Machine-learning estimates, not calculations

Within ML-r2SCAN+rVV10, a fcc Cu(100)/orthorhombic YSi(010) junction is found to have a work of separation of 2.3 J/m².
Within ML-r2SCAN+rVV10, a body-centered cubic Mo(100)/trigonal CaCd2P2(10-11) junction (remark: this method failed a lab check: work of separation) is found to have a work of separation of 2.7 J/m².
a TiSi2(010) [Fddd]/cubic LaZn(110) junction was studied in ML-r2SCAN+rVV10, where its work of separation equals 2.4 J/m².
Within ML-r2SCAN+rVV10, an orthorhombic Ca2Si(100)/cubic BaZrO3(100) junction is found to have a work of separation of 1.7 J/m².
a hexagonal CaIn2P2(0001)/CaFe2O4-type SrY2O4(001) junction was studied in ML-r2SCAN+rVV10, where its work of separation equals 1.2 J/m².
Within ML-r2SCAN+rVV10, Ir(111) on NiSi2(111) (fluorite structure) (remark: this method has passed no lab check, and failed one on pairs that react) is found to have a work of separation of 4.3 J/m².
I4/mcm Mo2B(001) on Cmce Bi2TeO6(010) was studied in ML-r2SCAN+rVV10 (remark: this method failed a lab check: work of separation), where its work of separation equals 3.8 J/m².
Within ML-r2SCAN+rVV10, an orthorhombic PtSi(011)/orthorhombic V2B3(111) junction is found to have a work of separation of 2.6 J/m².
Within ML-r2SCAN+rVV10, P-3m1 Nd2O2Se(01-11) on Pna21 MgSiN2(100) is found to have a work of separation of 1.5 J/m².
Hf(0001) on Ti2N(101) (anti-rutile structure) was studied in ML-r2SCAN+rVV10 (remark: this method has passed no lab check, and failed one on pairs that react), where its work of separation equals 3.8 J/m².
a trigonal Ta2C(01-11)/inverse perovskite Ti3AlN(110) junction was studied in ML-r2SCAN+rVV10, where its work of separation equals 4.1 J/m².
P6/mmm TiB2(0001) on P42/nmc ZrO2(101) was studied in ML-r2SCAN+rVV10 (remark: this method failed a lab check: work of separation), where its work of separation equals 2.7 J/m².
P63/mmc AuSn(0001) on F-43m InP(111)A was studied in ML-r2SCAN+rVV10 (remark: this method failed a lab check: work of separation), where its work of separation equals 1.8 J/m².
Within ML-r2SCAN+rVV10, Fm-3m SnTe(111) on R-3m NaHoS2(0001) is found to have a work of separation of 0.6 J/m².
P6/mmm YGa2(10-11) on P21212 Pd7Se4(110) was studied in ML-r2SCAN+rVV10, where its work of separation equals 2.5 J/m².
Within ML-r2SCAN+rVV10, a cubic FeCo(110)/cubic CaS(100) junction (remark: this method failed a lab check: work of separation) is found to have a work of separation of 1.1 J/m².